Rough figures, taken from calculations and perturbed at random.

Evaluating the conduction-band edge of BiClTe above that of In2Se3-tet for BiClTe on In2Se3-tet with approximate r2SCAN+rVV10 with HSE06 band edges gives about -0.74 eV.
Applied to monolayer SnS stacked on monolayer BiClTe, approximate r2SCAN+rVV10 with HSE06 band edges gives the conduction-band edge of SnS above that of BiClTe as 1.27 eV.
For monolayer AlOCl stacked on monolayer MgI2, we find the approximate r2SCAN+rVV10 with HSE06 band edges conduction-band edge of AlOCl above that of MgI2 to be 0.4 eV.
The approximate r2SCAN+rVV10 with HSE06 band edges data give the conduction-band edge of GeH above that of HfS2 for GeH on HfS2 (remark: unreliable, as it has next to no gap) as about 1.38 eV.
The value we adopt for the approximate r2SCAN+rVV10 with HSE06 band edges conduction-band edge of MoSSe above that of PdS2 of monolayer MoSSe stacked on monolayer PdS2 is about -0.2 eV.
Density functional theory with approximate r2SCAN+rVV10 with HSE06 band edges puts the conduction-band edge of WTeSe above that of Bi2Se3 for monolayer WTeSe stacked on monolayer Bi2Se3 (remark: unreliable, as it has next to no gap) at about 1.1 eV.
According to approximate r2SCAN+rVV10 with HSE06 band edges, the conduction-band edge of Mo0.5W0.5S2 above that of ZrS2 for monolayer Mo0.5W0.5S2 stacked on monolayer ZrS2 equals 0.7 eV.
Note on monolayer Bi2Te2S stacked on monolayer PdS2: conduction-band edge of Bi2Te2S above that of PdS2 with approximate r2SCAN+rVV10 with HSE06 band edges is about -1.3 eV.
